Approximate values from a learned model (not simulated directly):

* ordered K₀.₅Li₁.₅YPuF₈ (P1̄), absolute temperature 300 K: ML-r2SCAN cutoff frequency for 90% of the phonon heat transport 156 cm^-1
* K₂PbZrS₄ (C2/c): ML-r²SCAN with spin–orbit coupling spin-splitting energy ΔE (VB) 0.0 meV
* Ge6W5Tc (Immm): ML-r2SCAN maximum plasma energy ħω_p 4.4 eV
* film of Ni (001) on Nb₂C (011̄2): ML-r²SCAN+rVV10 (remark: this method failed a lab check) equilibrium wetting angle θeq 64 deg
* Na₂TaSe₃ (P1̄): ML-r2SCAN mass per unit volume 5.4 g/cm³
* ordered Ba₀.₂₅Sr₀.₇₅Al₂ (P3m1): ML-r2SCAN elastic modulus (E) 88 GPa
* NaLi5S3 (Imm2): ML-r²SCAN+rVV10 predicted direct gap Eg^dir 4.0 eV
* La₂Co₄Pt₃As (P4mm): ML-r2SCAN single-crystal elastic constant C66 40 GPa